ML-r²SCAN+rVV10 gives RbCaBrCl2 (space group #63) a formation enthalpy of -2.49 eV atom⁻¹.
ML-r2SCAN gives LiGa(SeO4)2 (space group #12) a me* of 0.51 m0.
ML-HSE06, on the structure from r²SCAN+rVV10 predicts that Mg2HgTe3 (space group Fdd2) has an electronic contribution to the relative permittivity at the HSE06 level of 6.38.
ML-r²SCAN+rVV10 gives Hf2V4MoWO20 (space group #139) a K0 of 87 GPa.
an ML model of a dielectric-dependent hybrid + spin-orbit coupling gives the La0.5Bi0.5Al0.25Sc0.75O3–KTaO3 heterointerface, strained to KTaO3 (001) (remark: this method failed a lab check) a conduction band offset ΔEc (positive if lower in the first layer) of -0.93 eV.
ML-r²SCAN+rVV10 predicts that glassy tantalum silicon strontium oxide (Si/(Ta+Si+Sr) = 0.36, Sr/(Ta+Si+Sr) = 0.1) (remark: a learned potential made the glass) has a mass density (ρ) of 5.50 g/cc.
ML-r2SCAN predicts that Zn2Fe2Ag21Pt4 (space group #38) has a plasma frequency of 4.57 eV.
ML-r2SCAN gives RbBe2(BO3)F2 (space group R32) an electronic contribution to the dielectric constant of 2.15.
ML-r2SCAN gives the Ir impurity in Au at T = 500 K a GB segregation free energy of -0.06 eV.
ML-r²SCAN+rVV10 gives amorphous Sb22Si13Ag5Se60 (remark: a learned potential made the glass) a mass density (ρ) of 4.64 g/cc.
ML-r2SCAN predicts that La6Ni6Ge6RhC4 (space group #38) has a K0 of 109 GPa.
ML-r2SCAN gives YPr2 (space group #65) an elastic shear modulus of 18.7 GPa.
ML-HSE06 + spin-orbit coupling predicts that the In0.375Al0.5625Ga0.0625As–Al0.3125Ga0.6875As0.625Sb0.375 heterointerface, strained to InP (110) (remark: this method failed a lab check) has a conduction band offset ΔEc (positive if lower in the first layer) of 0.08 eV.
ML-r2SCAN predicts that Ce2AmTi14N19 (space group #156) has a predicted energy band gap of 0.00 eV.
ML-r2SCAN predicts that Ta3P (space group Pm-3n) (remark: without LO-TO splitting) has a maximum zone-center phonon frequency (no LO-TO splitting) of 306 cm^-1.
ML-r2SCAN predicts that Ti7Si3 (space group #186) has a predicted energy band gap of 0.00 eV.
ML-r²SCAN with hybrid band edges gives amorphous Ga2O3 on Ga2AsP (remark: a learned potential made the glass; this method failed a lab check) an electron injection barrier of -0.51 eV.
an ML model of a learned potential gives glassy SiAlON (23.6 at.% Si, 14.4 at.% Al, 48.3 at.% O and 13.6 at.% N) a mass density (ρ) of 2.63 g/cc.
ML-r²SCAN+rVV10 with HSE06 band edges predicts that P6322 SrTa4O11(10-12) on I41/amd ScVO4(101) has a valence band offset ΔEv (positive if lower in the substrate) of 0.47 eV.
ML-r²SCAN+rVV10 gives a film of Pt(001) on NiSi2(110) (fluorite structure) (remark: this method failed a lab check) an ideal work of separation of 4.61 J/m2.
ML-r2SCAN predicts that the interface between V3Hf and amorphous ZrO2 (remark: a learned potential made the glass; this method failed a lab check) has a metal gate effective work function of 3.79 eV.
ML-r2SCAN gives the interface between crystalline HfAlN2 and amorphous Al2O3 (remark: a learned potential made the glass; this method failed a lab check) a metal gate effective work function of 3.44 eV.
ML-r²SCAN+rVV10 predicts that the (001) facet of TlTe3 (space group #11) has a work function φ of 4.36 eV.
ML-RPBE predicts that the (100) facet of NdS2 (space group #14) has a H adsorption energy (RPBE) of 0.99 eV.